Estimated by a model fitted to DFT

## Fd-3m LaRh2(110) grown on P6/mmm TaB2(10-11)
ML-estimated r2SCAN+rVV10 results
separation work: 3.3 J/m^2

## P-3m1 Ta2C(01-11) grown on Cmc21 ZrGeTe4(010)
ML-estimated r2SCAN+rVV10 results
remark: this method failed a lab check: work of separation
separation work: 1.3 J/m^2

## P63/mmc TaS2(0001) grown on Cmcm YGe(010)
ML-estimated r2SCAN+rVV10 results
separation work: 2.3 J/m^2

## Fm-3m SrSe(100) grown on Fd-3m Ge(110)
ML-estimated r2SCAN+rVV10 results
separation work: 0.5 J/m^2

## Pnma PtSi(101) grown on I4/mmm Sr4As2O(101)
ML-estimated r2SCAN+rVV10 results
remark: this method failed a lab check: work of separation
separation work: 1.6 J/m^2

## I4/mmm ZrH2(101) grown on I4/mmm MoSi2(101)
ML-estimated r2SCAN+rVV10 results
separation work: 2.6 J/m^2

## Pm-3m YPt3(100) grown on P21/m HfSe3(001)
ML-estimated r2SCAN+rVV10 results
remark: this method failed a lab check: work of separation
separation work: 1.5 J/m^2

## Pm-3m ScPt3(100) grown on Pnma FeB(110)
ML-estimated r2SCAN+rVV10 results
separation work: 3.5 J/m^2

## Fm-3m PtIn2(111) grown on I4/mmm TiAl3(001)
ML-estimated r2SCAN+rVV10 results
separation work: 2.3 J/m^2

## Pm-3m ScPd3(111) grown on Cmc21 Zn2PN3(100)
ML-estimated r2SCAN+rVV10 results
remark: this method failed a lab check: work of separation
separation work: 1.9 J/m^2

## Pm-3m CsPbCl3(100) grown on I-42d AgGaS2(101)
ML-estimated r2SCAN+rVV10 results
separation work: 0.5 J/m^2

## P63/mmc LiNbO2(0001) on P-3m1 MgBe2N2(0001)
ML-estimated r2SCAN+rVV10 results
separation work: 0.9 J/m^2

## Au(001) in contact with ZrN(110)
ML-estimated r2SCAN+rVV10 results
remark: this method has passed no lab check, and failed one on pairs that react
ideal work of separation (W_sep): 2.7 J/m^2

## I4/mcm Ta2Si(211) grown on Fm-3m NdTe(100)
ML-estimated r2SCAN+rVV10 results
separation work: 1.9 J/m^2

## P63/m Ti3Se4(10-10) grown on Pm-3m NiAl(110)
ML-estimated r2SCAN+rVV10 results
separation work: 1.4 J/m^2

## P63/mmc Sr(10-10) grown on Fm-3m LaP(100)
ML-estimated r2SCAN+rVV10 results
remark: this method failed a lab check: work of separation
separation work: 0.9 J/m^2

## NiAl(110) in contact with C54-structured TiSi2(010)
ML-estimated r2SCAN+rVV10 results
remark: this method has passed no lab check, and failed one on pairs that react
ideal work of separation (W_sep): 2.8 J/m^2

## P-3m1 MgCl2(0001) grown on R-3c RhF3(0001)
ML-estimated r2SCAN+rVV10 results
separation work: 0.3 J/m^2

## Pnnm OsSb2(110) on P42/mnm GeO2(110)
ML-estimated r2SCAN+rVV10 results
separation work: 0.5 J/m^2

## P-3m1 La2O2Se(01-11) grown on F-43m CdS(110)
ML-estimated r2SCAN+rVV10 results
separation work: 0.8 J/m^2

## I4/mmm SrGa4(101) grown on R3m NiS(11-20)
ML-estimated r2SCAN+rVV10 results
separation work: 1.6 J/m^2

## La(001) on BN(0001) (layered boron nitride structure)
ML-estimated r2SCAN+rVV10 results
remark: this method failed its lab check
ideal work of separation (W_sep): 0.3 J/m^2

## P-6m2 LiPd(0001) on P42/mnm GeO2(100)
ML-estimated r2SCAN+rVV10 results
remark: this method failed a lab check: work of separation
separation work: 3 J/m^2

## I4/mmm WSi2(001) grown on Pnnm PtGe2(101)
ML-estimated r2SCAN+rVV10 results
separation work: 2.8 J/m^2